Machine-learning estimates, not calculations

ML-estimated r²SCAN gives V_{Al}-mediated N_{Al} diffusion in Al a migration barrier of 1.63 eV. surrogate HSE predicts that Nb on Al's site next to Si on Al's site in zinc-blende AlAs [F-43m] has an E_bind (Fermi level in the middle of the gap, isolated defects minus complex) of 0.04 eV. ML-HSE gives S on Se's site next to Si on Zn's site in zinc-blende ZnSe [F-43m] (remark: shallow levels aren't counted) a (2+/0) thermodynamic transition level above the valence band edge of 1.87 eV. estimated r²SCAN gives migration of the bromine interstitial in wurtzite BeO [P63mc, No. 186] (charge state -1) a migration barrier of 1.99 eV. surrogate HSE predicts that the hafnium–bromine complex (Hf_{La}–Br_{O}) in rhombohedral LaAlO3 [R-3c, No. 167] (remark: shallow levels aren't counted) has a (2+/+) thermodynamic transition level above the valence band edge of 4.68 eV. estimated HSE gives Ba on Si's site next to P on N's site in beta-Si3N4 [P63/m] an E_bind (Ba_{Si}^+ + P_{N}^2+ → (Ba_{Si}-P_{N})^3+, isolated defects minus complex) of 4.01 eV. ML-predicted HSE predicts that the manganese–vacancy complex (Mn_{i}–V_{Ge}) in zinc blende SiGe (alloy with ordered site occupancy) has an E_bind (neutral defects, isolated defects minus complex) of 2.93 eV. ML-estimated HSE predicts that the chromium–vacancy complex (Cr_{i}–V_{N}) in sinoite (Si2N2O) has an E_bind (Fermi level in the middle of the gap, isolated defects minus complex) of 3.23 eV. ML-estimated HSE gives the tantalum–nitrogen complex (Ta_{La}–N_{O}) in A-La2O3 (remark: shallow levels aren't counted) a (7+/6+) thermodynamic transition level below the conduction band edge of 4.32 eV. ML-estimated HSE gives Sb on Ga's site next to interstitial Li in wurtzite GaN [P63mc] an E_bind (neutral defects, isolated defects minus complex) of -0.21 eV. ML-estimated HSE predicts that Ti on Ga's site next to interstitial Ni in β-Ga2O3 [C2/m] has an E_bind (Ti_{Ga}^+ + Ni_{i}^+ → (Ti_{Ga}-Ni_{i})^2+, isolated defects minus complex) of -0.48 eV. ML-HSE gives migration of the sulfur interstitial in rhombohedral YOF [R-3m, No. 166] (charge state 0) a migration barrier of 1.15 eV. surrogate HSE predicts that the vacancy–selenium complex (V_{O}–Se_{O}) in monoclinic hafnium zirconium oxide (HfZrO4) [Pc, No. 7] (alloy with ordered site occupancy) has an E_bind (Se_{O}^0 + V_{O}^2- → (Se_{O}-V_{O})^2-, isolated defects minus complex) of 0.79 eV. ML-predicted HSE gives the complex formed by a vanadium interstitial defect and a substitutional silver atom in diamond (C) (remark: shallow levels aren't counted) a (-/2-) thermodynamic transition level above the valence band edge of 4.17 eV. estimated HSE gives the molybdenum–hafnium complex (Mo_{Zn}–Hf_{Zn}) in zinc oxide (ZnO) (remark: shallow levels aren't counted) a (3+/2+) thermodynamic transition level above the valence band edge of 1.97 eV. estimated HSE gives the yttrium–yttrium complex (Y_{Zn}–Y_{In}) in monoclinic indium gallium zinc oxide (InGaZnO4) [P2/m, No. 10] (alloy with ordered site occupancy) an E_bind (Y_{In}^0 + Y_{Zn}^+ → (Y_{In}-Y_{Zn})^+, isolated defects minus complex) of 0.08 eV. ML-predicted HSE gives La on Si's site next to N on Si's site in 4H-SiC [P63mc] an E_bind (La_{Si}^+ + N_{Si}^+ → (La_{Si}-N_{Si})^2+, isolated defects minus complex) of 0.94 eV. ML-predicted HSE gives the hydrogen–carbon complex (H_{i}–C_{i}) in cubic Y2O3 (remark: shallow levels aren't counted) a (-/3-) thermodynamic transition level above the valence band edge of 4.53 eV. ML-predicted HSE predicts that Al on Ge's site next to Mn on Ge's site in diamond-cubic Ge [Fd-3m] has an E_bind (neutral defects, isolated defects minus complex) of 0.64 eV. ML-estimated HSE gives the niobium–beryllium complex (Nb_{Sn}–Be_{Sn}) in romarchite (SnO) an E_bind (Be_{Sn}^2- + Nb_{Sn}^+ → (Be_{Sn}-Nb_{Sn})^-, isolated defects minus complex) of 0.62 eV. estimated HSE predicts that C on O's site next to I on O's site in bixbyite In2O3 [Ia-3] (remark: shallow levels aren't counted) has a (7+/5+) thermodynamic transition level above the valence band edge of 1.01 eV. ML-estimated r²SCAN gives V_{Pt}-mediated Bi_{Pt} diffusion in Pt a migration barrier of 1.67 eV. estimated HSE gives the carbon–lanthanum complex (C_{i}–La_{Hf}) in zircon-type HfSiO4 an E_bind (La_{Hf}^- + C_{i}^4+ → (La_{Hf}-C_{i})^3+, isolated defects minus complex) of 1.97 eV. estimated HSE predicts that the tantalum–arsenic complex (Ta_{Hf}–As_{O}) in monoclinic HfO2 has an E_bind (As_{O}^7+ + Ta_{Hf}^+ → (As_{O}-Ta_{Hf})^8+, isolated defects minus complex) of -1.34 eV. ML-HSE predicts that the lithium–copper complex (Li_{Sc}–Cu_{Sc}) in cubic Sc2O3 [Ia-3, No. 206] (remark: shallow levels aren't counted) has a (2-/3-) thermodynamic transition level above the valence band edge of 2.27 eV. ML-estimated HSE predicts that the carbon–silver complex (C_{B}–Ag_{B}) in cubic BAs [F-43m, No. 216] has an E_bind (neutral defects, isolated defects minus complex) of 1.71 eV. ML-estimated HSE predicts that the strontium–tin complex (Sr_{Al}–Sn_{Al}) in aluminum nitride (AlN) (remark: shallow levels aren't counted) has a (0/2-) thermodynamic transition level below the conduction band edge of 0.74 eV. estimated HSE predicts that the fluorine–aluminum complex (F_{S}–Al_{Mo}) in molybdenite (MoS2) [P63/mmc, No. 194] has an E_bind (Al_{Mo}^2- + F_{S}^+ → (Al_{Mo}-F_{S})^-, isolated defects minus complex) of 1.83 eV. ML-estimated HSE predicts that the vacancy–carbon complex (V_{Te}–C_{Zn}) in zinc telluride (ZnTe) has an E_bind (C_{Zn}^0 + V_{Te}^2+ → (C_{Zn}-V_{Te})^2+, isolated defects minus complex) of 0.81 eV. ML-estimated HSE gives migration of the ruthenium interstitial in indium phosphide (InP) (charge state 0) a migration barrier of 1.01 eV. surrogate HSE predicts that the lithium–lithium complex (Li_{i}–Li_{i}) in alpha-quartz SiO2 [P3221, No. 154] has an E_bind (Li_{i}^- + Li_{i}^+ → (Li_{i}-Li_{i})^0, isolated defects minus complex) of 2.42 eV. ML-predicted HSE predicts that the phosphorus–beryllium complex (P_{Ga}–Be_{Ga}) in gallium phosphide (GaP) (remark: shallow levels aren't counted) has a (0/-) thermodynamic transition level above the valence band edge of 1.59 eV.